Calculated results with some random noise added

Q: What does approximate HSE give for a complex of an oxygen vacancy defect and a substitutional aluminum impurity at the hafnium site (Vac_O–Al_Hf) in monoclinic HfO2?
A: The pair binding energy (energy cost of separating the pair) for (Al_Hf–Vac_O)^-2 formed from Al_Hf^-1 + Vac_O^-1 is -0.03 eV.

Task: estimate the approximate HSE result for a complex of a substitutional hafnium impurity at the silicon site and a substitutional boron impurity at the silicon site (Hf_Si–B_Si) in quartz (SiO2) (space group P3_221).
Answer: pair binding energy (energy cost of separating the pair) for neutral defects 0.78 eV

Task: estimate the approximate HSE result for a complex of a substitutional magnesium impurity at the zinc site and a substitutional silver impurity at the zinc site (Mg_Zn–Ag_Zn) in ZnO.
Answer: pair binding energy (energy cost of separating the pair) for (Ag_Zn–Mg_Zn)^-1 formed from Ag_Zn^-1 + Mg_Zn^0 0.47 eV

Task: estimate the approximate HSE result for a complex of a substitutional silicon impurity at the gallium site and a substitutional sulfur impurity at the oxygen site (Si_Ga–S_O) in β-Ga2O3.
Answer: pair binding energy (energy cost of separating the pair) for neutral defects -0.31 eV

Q: What does approximate HSE give for a complex of a substitutional oxygen impurity at the carbon site and a substitutional arsenic impurity at the silicon site (O_C–As_Si) in 4H-SiC?
A: The pair binding energy (energy cost of separating the pair) for (As_Si–O_C)^+2 formed from As_Si^+1 + O_C^+1 is 0.51 eV.

Q: What does approximate HSE give for a complex of a substitutional silicon impurity at the hafnium site and a substitutional gallium impurity at the hafnium site (Si_Hf–Ga_Hf) in ordered Hf0.5Zr0.5O2 (space group Pc) (modeled as an ordered alloy) (remark: some electrons of Ga_Hf–Si_Hf(-3) may be the host's own)?
A: The (−3/−1) thermodynamic transition level above the valence band edge is 4.96 eV.

Task: estimate the approximate HSE result for a complex of a substitutional zinc impurity at the aluminum site and a substitutional magnesium impurity at the aluminum site (Zn_Al–Mg_Al) in corundum (Al2O3).
Answer: pair binding energy (energy cost of separating the pair) for (Mg_Al–Zn_Al)^+1 formed from Mg_Al^0 + Zn_Al^+1 0.6 eV

Task: estimate the approximate HSE result for a complex of an oxygen vacancy defect and a substitutional zirconium impurity at the lanthanum site (Vac_O–Zr_La) in hexagonal La2O3 (space group P-3m1).
Answer: pair binding energy (energy cost of separating the pair) for E_F at midgap 0.49 eV